Task: estimate the ML-r²SCAN result for the (121) face of RuMoHf (Imma, No. 74).
Answer: work function 4.10 eV

Task: estimate the ML-r2SCAN+rVV10 result for amorphous Ga60Si21Ni19 oxide (remark: a learned potential made the glass).
Answer: density (d) 4.45 g cm⁻³